crystal & symmetry & system & theory & remark & result \\
\hline
BL Cu$_{3}$Se$_{2}$O$_{6}$Br$_{2}$ & - & - & ML-r2SCAN+rVV10 & this method failed a lab check & interlayer separation energy 0.257 J/m² \\
melt-quenched amorphous In$_{0.86}$Mg$_{0.14}$O$_{0.271}$N$_{0.772}$ & - & - & ML-r²SCAN & a learned potential made the glass & static relative permittivity 18.2 \\
melt-quenched amorphous Fe$_{51}$Si$_{31}$B$_{18}$ (at.%) & - & - & ML-r²SCAN & a learned potential made the glass & formation energy E$_{f}$ -0.02 eV atom⁻¹ \\
Zn7In5W3N13 & Fmm2 & - & ML-r²SCAN & - & bulk modulus 136 GPa \\
melt-quenched amorphous (ZrO$_{2}$)$_{0.895}$(La$_{2}$O$_{3}$)$_{0.105}$ & - & - & ML-r²SCAN & a learned potential made the glass & static relative permittivity 24.4 \\
Ag (001) coating on NaTaO$_{3}$ (120) & - & - & ML-r2SCAN+rVV10 & this method failed a lab check & work of separation (WoS) 0.49 J/m² \\
Gd$_{4}$Hf$_{3}$O$_{12}$ & P$\bar{1}$ & vacant O site (Va$_{O}$) & ML-HSE & further charges may be stable & (+/0) thermodynamic transition level above the valence band edge 4.24 eV \\
(101)-oriented orthorhombic disilver chromate surface & - & - & an ML model of the study of adsorption in HSE06+D4 (starting from r2SCAN's structures) & - & ΔE$_{ads}$ of H (HSE06-D4) -0.58 eV \\